ML-r2SCAN+rVV10 predicts that Mg2 S3 Y1 [P3̄m1] has a modulus of rigidity of 53 GPa. ML-r2SCAN+rVV10 predicts that Bi4Te4ICl3 [R3m] has a modulus of rigidity of 12 GPa. ML-LDA gives Tb4FeNi3C3 [Ama2] a modulus of rigidity of 53 GPa. ML-r²SCAN predicts that Sn11PdO24 [Pmmm] has a modulus of rigidity of 100 GPa. ML-r²SCAN predicts that C1 F6 N5 Y9 [Cm] has a modulus of rigidity of 72 GPa. ML-PBEsol predicts that Se1 Si1 Zr1 [P4/nmm] has a modulus of rigidity of 66 GPa. ML-r²SCAN gives InGa2P3 [Imm2] a modulus of rigidity of 48 GPa. ML-r²SCAN gives Al3 Ga2 Mg3 [P6₃/mmc] a modulus of rigidity of 19 GPa. ML-r2SCAN+U predicts that Bi1 Ca1 O3 [C2/c] has a modulus of rigidity of 50 GPa. ML-r²SCAN predicts that Ti4In3PdRh8 [P4/mmm] has a modulus of rigidity of 70 GPa. ML-r²SCAN predicts that Ag1 Au2 Cu6 Si3 [F4̄3m] has a modulus of rigidity of 35 GPa. ML-r2SCAN+U gives Cu2 O4 Pt1 [I4₁/a] a modulus of rigidity of 61 GPa.